{"formula": "Be5Bi2Sb2Te4AsRh2", "sg": "C2/m", "xc": "ML-r2SCAN+rVV10", "shear modulus μ [GPa]": 34.1}
{"formula": "W3Cu", "sg": "Immm", "xc": "ML-PBEsol + spin-orbit coupling", "electrical resistivity at 300 K [μΩ·cm]": 13.7}
{"formula": "YRh2(111) grown on Hf3Ge(110)", "xc": "ML-r2SCAN+rVV10", "remark": "this method failed a lab check", "work of separation [J/m2]": 4.35}
{"formula": "Hf5Si3(10-10)/AgInSe2(110) contact", "xc": "ML-r2SCAN+rVV10 with HSE06 band edges", "remark": "this method failed a lab check", "E_c − E_F at the interface [eV]": -0.26}
{"formula": "Fm-3m YB12(100) on Immm Na2PtO2(001)", "xc": "ML-r2SCAN+rVV10 with HSE06 band edges", "remark": "this method failed a lab check", "E_c − E_F at the interface [eV]": 1.19}
{"formula": "Ca2CuO2Cl", "sg": "#166", "case": "calcium–copper anti-site defect pair, charge: 0", "xc": "ML-r2SCAN+U", "energy cost of swapping two nearby atoms [eV]": 2.93}
{"formula": "AgSc2O2(PO4)", "sg": "#10", "xc": "ML-r2SCAN+rVV10", "electron band mass [m₀]": 0.92}
{"formula": "MoAlSi", "sg": "P3212", "case": "(2-1-12) surface", "xc": "ML-r²SCAN", "work function Φ [eV]": 4.47}
{"formula": "Cs2Pb2Se3", "sg": "P213", "xc": "ML-r2SCAN+rVV10", "shear modulus μ [GPa]": 6.3}
{"formula": "two-layer HfGeSe", "xc": "ML-r2SCAN+rVV10", "remark": "this method failed a lab check", "work of separation [J/m2]": 0.443}
{"formula": "crystalline MnNb on top of a-HfO2, interfacial oxygen 4.5 nm⁻²", "xc": "ML-r²SCAN", "remark": "a learned potential made the glass", "work of separation W_sep without relaxation [J/m2]": 3.15}
{"formula": "ZrW2 on top of Si(110), with interfacial Y", "xc": "ML-r²SCAN", "areal energy density of the interface [J/m2]": -0.30}
{"formula": "amorphous Si72Sb28 oxide", "xc": "ML-r2SCAN+rVV10", "remark": "a learned potential made the glass", "energy of formation ΔE_f [eV atom⁻¹]": -2.52}
{"formula": "Ba2Cu2PaS5", "sg": "#12", "xc": "ML-HSE06", "estimated E_g [eV]": 1.44}
{"formula": "BaSiN2", "sg": "I-42d", "case": "(110) surface", "xc": "ML-r²SCAN", "IP [eV]": 3.02}
{"formula": "MoRh2Cu", "sg": "#59", "xc": "ML-r²SCAN", "heat of formation [eV atom⁻¹]": -0.15}
{"formula": "amorphous Hf75Ti22Nb3 oxide", "xc": "ML-r2SCAN+rVV10", "remark": "a learned potential made the glass", "energy of formation ΔE_f [eV atom⁻¹]": -3.62}
{"formula": "monolayer MoSi2N4 on an Ir(100) electrode", "xc": "ML-r2SCAN+rVV10 with HSE06 band edges", "remark": "this method failed a lab check", "E_c − E_F at the interface [eV]": 1.28}
{"formula": "bilayer TaMoS4", "xc": "ML-r2SCAN+rVV10", "remark": "this method failed a lab check", "work of separation [J/m2]": 0.376}
{"formula": "La2ScDyO6", "sg": "#14", "xc": "ML-r²SCAN", "remark": "4f levels left out", "estimated E_g [eV]": 4.81}
{"formula": "CsY3S4", "sg": "#194", "case": "yttrium–cesium anti-site defect pair, charge: 0", "xc": "ML-r²SCAN", "energy cost of swapping two nearby atoms [eV]": 3.79}
{"formula": "MnV2N3", "sg": "#38", "xc": "ML-r²SCAN", "K_0 [GPa]": 229}
{"formula": "HfCrB4", "sg": "#191", "case": "(11-20) surface", "xc": "ML-r²SCAN", "surface energy [J/m2]": 2.72}
{"formula": "a-Si0.52B0.24Al0.24O1.76", "xc": "ML-r2SCAN+rVV10", "remark": "a learned potential made the glass", "material density [g/cm3]": 2.24}
{"formula": "ZrTe2(0001) grown on RbHoSe2(10-14)", "xc": "ML-r2SCAN+rVV10", "remark": "this method failed a lab check", "work of separation [J/m2]": 0.31}
{"formula": "CsZnPbSb", "sg": "#2", "case": "(01-1) surface", "xc": "ML-r2SCAN+rVV10", "work function Φ [eV]": 2.81}
{"formula": "Co2SnAl", "sg": "Pmmm", "xc": "ML-GGA-PBEsol", "electrical resistivity at 300 K [μΩ·cm]": 9.8}
{"formula": "a-Zr0.36Hf0.29Nb0.21Y0.14O2.035", "xc": "ML-r2SCAN with HSE06's shift", "remark": "a learned potential made the glass; this method failed a lab check", "estimated optical band gap (Tauc) [eV]": 4.49}
{"formula": "Fm-3m TiN(100) on C2/m Y2Si2O7(110)", "xc": "ML-r2SCAN+rVV10", "remark": "this method failed a lab check", "work of separation [J/m2]": 1.07}
{"formula": "Sr2InAlO5", "sg": "#194", "case": "strontium hopping between interstitial positions, ion charge: 2, path: the easiest", "xc": "ML-HSE06 on a learned potential's paths", "E_mig [eV]": 0.52}
{"formula": "ZnNiPdO4", "sg": "#10", "xc": "ML-r²SCAN", "optical dielectric constant": 7.74}
{"formula": "RbPaO2S", "sg": "#99", "xc": "ML-r²SCAN", "m_h [m₀]": 1.42}